Machine-learning estimates, not calculations

Task: estimate the ML-predicted r2SCAN+rVV10 result for Fe (110) covered by TiB (101).
Answer: ideal work of separation (W_sep) 4.5 J m⁻²

Q: What does ML-predicted r2SCAN+rVV10 give for P63/mmc Zr3Al3C5(0001) on Pm-3m YAg(111)?
A: The ideal work of separation (W_sep) is 2.4 J m⁻².